These calculated values have been blurred a little, so none is exact.

We report the approximate HSE06 pair binding energy (isolated defects minus complex) for EF at the VBM for the boron-boron pair (B_Si–B_Si) in hafnon (hafnium orthosilicate) (remark: the host may rearrange around B_Si–B_Si(+1); a lower state of B_Si–B_Si(+1) may be missing) as 0.9 eV.
For PbBi2Te4 on SnS2, approximate r²SCAN+rVV10 with HSE06 band edges gives the conduction band offset ΔEc (positive if lower in SnS2) as about 0.0 eV.
Q: What is the approximate r²SCAN max. ETS over solute jumps for germanium-vacancy-assisted migration of germanium-site hafnium in rutile germania (P42/mnm, no. 136, net charge -4)? A: about 3.22 eV.
The approximate HSE06 functional places the 3D migration energy barrier Em for silicon-vacancy-assisted migration of silicon-site aluminum in diamond-cubic silicon (Fd-3m, no. 227, net charge 0, unpaired electrons: 1) at 1.67 eV.
The entry for a film of TiRu on Ge(111) (remark: this method failed its lab check) records the approximate r²SCAN with HSE06 band edges barrier height ΦBp as about 0.3 eV.
With exchange and correlation described by approximate HSE06 + SOC, the valence band offset ΔEv (positive if lower in In0.875Al0.125As0.1875P0.8125) for the InP/In0.875Al0.125As0.1875P0.8125 interface, (001) orientation, at the in-plane lattice constant of InP is about -0.09 eV.
Based on approximate HSE06, the (2−/3−) CTL above the VBM for the carbon-lithium pair (C_N–Li_Al) in 2H-aluminum nitride (remark: C_N–Li_Al can rearrange into a lower defect) is estimated at about 4.1 eV.
As for titanium-vacancy-assisted migration of titanium-site manganese in rock-salt titanium monocarbide (Fm-3m, no. 225) (remark: The search reached its limit of time before it had tried every likely hop, so a lower path is likelier than usual; The C atoms round a vacancy of Ti can bond to each other in many ways, of which a search meets only some), the 3D migration energy barrier Em with approximate r²SCAN comes out at 6.1 eV.
With exchange and correlation described by approximate r²SCAN, the energy of the lowest-lying structure found with net charge +2 and pair distance 3.49 Å, referenced to the closest pair for F on O's site next to Nb on Ti's site in rutile TiO2 (P42/mnm) (remark: sensitive to the host's soft mode) is 0.06 eV.
The migration energy (Em) parallel to [0 0 1] for Pt migration by the interstitial mechanism in GeO2 (P3121, α-quartz, charge 0), according to approximate r²SCAN, is about 0.58 eV.
Estimated metastable (3−/4−) CTL above the VBM for the calcium-vacancy pair (Ca_La–V_La) in rhombohedral LAO (remark: Ca_La–v_La(-4) may not be converged) (approximate HSE06): about 0.95 eV.
In the approximate HSE06 description of the calcium-gallium pair (Ca_Al–Ga_Al) in alpha-aluminum oxide, the (0/−) CTL above the VBM is about 1.34 eV.
In this work, the pair binding energy (isolated defects minus complex) for Be_Al^- + Be_Al^0 → (Be_Al-Be_Al)^- for Be on Al's site next to Be on Al's site in wurtzite AlN (P63mc) at the approximate PBE0 level is 0.18 eV.
The predicted pair binding energy (isolated defects minus complex) for EF at the CBM for Be on B's site next to a vacancy of As in cubic BAs (F-43m) (remark: Be_B–v_As(-1) can rearrange into a lower defect; Be_B–v_As can rearrange into a lower defect; v_As(-1) can rearrange into a lower defect), using approximate HSE06, is 0.3 eV.
System: palladium containing dissolved yttrium at 750 kelvin; functional: approximate r²SCAN; GB segregation energy at the energetically preferred site: about -0.74 eV.
